# Output of a DFT surrogate for materials that may not exist (not first-principles results)

Q: What does an ML model of a dielectric-dependent hybrid + SOC give for the KTa$_{x}$Sb$_{1-x}$O$_{3}$ (x = 0.5)/K$_{x}$Ag$_{1-x}$NbO$_{3}$ (x = 0.5) interface, coherently strained to (001)-oriented LaScO$_{3}$ (remark: this method failed a lab check)?
A: The ΔE$_{v}$ (KTa$_{0.5}$Sb$_{0.5}$O$_{3}$ relative to K$_{0.5}$Ag$_{0.5}$NbO$_{3}$) is -0.7 eV.

Q: What does ML-DFT (r2SCAN) give for Ta$_{6}$Bi$_{6}$O$_{11}$ (Cmmm, #65)?
A: The ΔE$_{f}$ is -2.0 eV atom⁻¹.

Q: What does ML-DFT (r2SCAN) give for amorphous Al51La27Y15Ti7 oxide (remark: a learned potential made the glass)?
A: The static k value is 15.

Task: estimate the ML-DFT (r2SCAN) result for Sc$_{2}$IrPdAl$_{4}$ (Amm2, #38).
Answer: predicted band-gap energy 0.0 eV

Task: estimate the ML-DFT (r2SCAN) result for NiIr4Pd8Ru3 (P-6c2).
Answer: incompressibility 254 GPa

Q: What does ML-r²SCAN+rVV10 give for a (0001) slab of GeNS (R$\bar{3}$m, #166) (from the bulk band edges)?
A: The ionisation energy is 6.1 eV.

Task: estimate the ML-DFT (r2SCAN) result for a-SiO$_{2}$ with a MgPt metal gate (remark: a learned potential made the glass).
Answer: unrelaxed W$_{sep}$ 1.2 J m⁻²

Q: What does ML-r²SCAN+rVV10 give for a-Sn–Ge–Se (8 at.% Sn, 36 at.% Ge and 56 at.% Se) (remark: a learned potential made the glass)?
A: The E$_{form}$ is -0.2 eV atom⁻¹.

Q: What does ML-DD-RSH-CAM give for Ca vacancy in CaCdSi2P4 (I-4) (remark: further charges may be stable)?
A: The (-/0) CTL above the VBM is 0.4 eV.

Task: estimate the ML-DFT (r2SCAN) result for Lu$_{3}$Zr$_{2}$N$_{2}$ (P$\bar{3}$m1, #164).
Answer: shear modulus μ 64 GPa

Task: estimate the ML-r²SCAN with HSE06 band edges result for GdB2 on GaN(0001) (remark: this method failed a lab check; 4f levels left out).
Answer: n-SBH 0.6 eV

Task: estimate the ML-r²SCAN+rVV10 with HSE06 band edges result for Sm on Ge's site in GeSe (Pnma) (in the growth that favours it most) (remark: further charges may be stable).
Answer: defect formation energy E^f for a mid-gap Fermi level 1.0 eV

Q: What does ML-DFT (r2SCAN) give for amorphous Se49La45Ta6 oxynitride with 36% N (remark: a learned potential made the glass)?
A: The predicted bandgap with tail states is 2.5 eV.

Q: What does ML-DFT (r2SCAN) give for FrK3Rb8Mg4H20 (I4122)?
A: The predicted band-gap energy is 3.4 eV.

Task: estimate the ML-r²SCAN+rVV10 result for a two-layer LaOI slab (remark: this method failed a lab check).
Answer: work of adhesion 0.26 J m⁻²

Q: What does ML-DFT (PBEsol) give for YCu$_{2}$Al (R$\bar{3}$m, #166)?
A: The ρ(300 K) is 19 μΩ·cm.

Q: What does ML-DFT (r2SCAN) give for Cu and Se on each other's sites in CuSeO3 (C2/m) (charge: 0)?
A: The antisite pair formation energy (nearby sites) is 2.5 eV.

Q: What does ML-DFT (r2SCAN) give for Zn$_{5}$B$_{9}$PdPt$_{15}$ (P$\bar{3}$m1, #164)?
A: The unscreened plasma frequency is 3.8 eV.

Task: estimate the ML-r²SCAN+rVV10 result for a (111) slab of AgBiCl$_{4}$ (P2/c, #13).
Answer: specific surface energy 0.3 J m⁻²

Task: estimate the ML-DFT (r2SCAN) result for TeSO$_{4}$ (Pm, #6).
Answer: electronic contribution to the dielectric constant 4.0

Task: estimate the ML-DFT (r2SCAN) result for PrAgAlH$_{2}$ (P6$_{3}$/mmc, #194).
Answer: ρ(300 K) 22 μΩ·cm

Q: What does ML-r²SCAN+U give for Ca$_{2}$CrNbO$_{6}$ (P6$_{3}$/mmc, #194)?
A: The orientation-averaged linear expansion coefficient α(300 K) is 9 10⁻⁶/K.

Q: What does ML-DFT (r2SCAN) give for the (331) surface of LiPdAl2 (Fm-3m)?
A: The electron work function is 3.7 eV.

Q: What does ML-DFT (r2SCAN) give for Y20Mg2Zn5Cu10Pd3 (P-42m)?
A: The unscreened plasma frequency is 3.0 eV.

Q: What does ML-DFT (r2SCAN) give for a-Al$_{0.7}$Bi$_{0.25}$Si$_{0.05}$O$_{x}$ (remark: a learned potential made the glass)?
A: The static k value is 12.

Task: estimate the ML-DFT (r2SCAN) result for a (110) slab of Sr$_{3}$AsN (Pm$\bar{3}$m, #221).
Answer: ionisation energy 1.7 eV

Q: What does ML-r²SCAN+rVV10 with HSE06 band edges give for LuTaO$_{4}$ (11$\bar{1}$) (P2/c) covered by BiNbO$_{4}$ (010) (Pnna)?
A: The ΔE$_{v}$ (BiNbO$_{4}$ relative to LuTaO$_{4}$) is 1.2 eV.

Task: estimate the ML-r²SCAN with HSE06 band edges result for InAlAs$_{2}$ (001) covered by HfMo$_{2}$ (remark: this method failed a lab check).
Answer: n-SBH 0.5 eV

Q: What does ML-r²SCAN+D3 give for a-Ge–Sb–Se–S (34 at.% Ge, 13 at.% Sb, 38 at.% Se and 15 at.% S) (remark: a learned potential made the glass)?
A: The predicted electronic gap not counting tail states is 1.5 eV.

Q: What does ML-DFT (r2SCAN) give for a-Zr–Te–Se (26 at.% Zr, 9 at.% Te and 65 at.% Se) (remark: a learned potential made the glass)?
A: The static k value is 19.

Q: What does ML-DFT (r2SCAN) give for BaDy2CuO5 (P4/mbm)?
A: The ε$_{s}$ is 20.

Task: estimate the ML-r²SCAN+rVV10 result for amorphous Sc49Si36La15 oxide (remark: a learned potential made the glass).
Answer: E$_{form}$ -3.5 eV atom⁻¹